- film of Ag (001) on Ti-terminated CaTiO₃ (010): ML-r²SCAN+rVV10 (remark: this method failed a lab check) interface separation energy 0.9 J/m^2
- Pt3Sn(111) on Sc2O3(110) (bixbyite structure): ML-r²SCAN+rVV10 (remark: this method failed a lab check) interface separation energy 1.2 J/m^2
- film of Sr (111) on ScPO₄ (100): ML-r²SCAN+rVV10 (remark: this method failed a lab check) interface separation energy 0.9 J/m^2
- film of Cd (0001) on NiGe (011): ML-r²SCAN+rVV10 (remark: this method failed a lab check) interface separation energy 1.4 J/m^2
- film of Bi (0001) on HfGeO₄ (112): ML-r²SCAN+rVV10 (remark: this method failed a lab check) interface separation energy 0.7 J/m^2
- film of Sr (111) on LaGaO₃ (010): ML-r²SCAN+rVV10 (remark: this method failed a lab check) interface separation energy 2.7 J/m^2
- film of Pd (111) on 4H-type SiC (112̄0): ML-r²SCAN+rVV10 (remark: this method failed a lab check) interface separation energy 3.5 J/m^2
- film of Ni (111) on Ta-terminated Ta₂AlC (0001): ML-r²SCAN+rVV10 (remark: this method failed a lab check) interface separation energy 5.6 J/m^2
- film of Ag (001) on LiTaO₃ (112̄0): ML-r²SCAN+rVV10 (remark: this method failed a lab check) interface separation energy 0.7 J/m^2
- film of CuZn (110) on C49-type TiSi₂ (001): ML-r²SCAN+rVV10 (remark: this method failed a lab check) interface separation energy 2.7 J/m^2
- film of Ru (0001) on PbO (001): ML-r²SCAN+rVV10 (remark: this method failed a lab check) interface separation energy 1.1 J/m^2
- Re(0001) on CaO(001) (rock salt structure): ML-r²SCAN+rVV10 (remark: this method failed a lab check) interface separation energy 1.0 J/m^2
- film of Al₃Sc (111) on polar orthorhombic hafnia-type ZrO₂ (110): ML-r²SCAN+rVV10 (remark: this method failed a lab check) interface separation energy 1.5 J/m^2
- Nb(110) on Li2SiO3(100) (lithium metasilicate structure): ML-r²SCAN+rVV10 (remark: this method failed a lab check) interface separation energy 0.7 J/m^2
- film of Pb (111) on Ta-terminated tungsten carbide-type TaN (0001): ML-r²SCAN+rVV10 (remark: this method failed a lab check) interface separation energy 2.9 J/m^2
- film of Sn (100) on Ti₂N (111): ML-r²SCAN+rVV10 (remark: this method failed a lab check) interface separation energy 1.9 J/m^2
- film of Nb (110) on NiSi (111): ML-r²SCAN+rVV10 (remark: this method failed a lab check) interface separation energy 4.2 J/m^2
- film of Ca (111) on Ti-terminated Ti₂SC (0001): ML-r²SCAN+rVV10 (remark: this method failed a lab check) interface separation energy 2.2 J/m^2
- film of Pb (111) on Ti-terminated Ti₂SC (0001): ML-r²SCAN+rVV10 (remark: this method failed a lab check) interface separation energy 2.8 J/m^2
- Al(111) on Ta2B(101) (CuAl2 structure): ML-r²SCAN+rVV10 (remark: this method failed a lab check) interface separation energy 3.7 J/m^2
- In(101) on PdSi(011) (MnP structure): ML-r²SCAN+rVV10 (remark: this method failed a lab check) interface separation energy 1.6 J/m^2
- film of Be (0001) on MoB (110): ML-r²SCAN+rVV10 (remark: this method failed a lab check) interface separation energy 3.4 J/m^2
- film of AgMg (110) on BP (110): ML-r²SCAN+rVV10 (remark: this method failed a lab check) interface separation energy 1.7 J/m^2
- film of Pt₃Sn (111) on MgCO₃ (101̄4): ML-r²SCAN+rVV10 (remark: this method failed a lab check) interface separation energy 0.5 J/m^2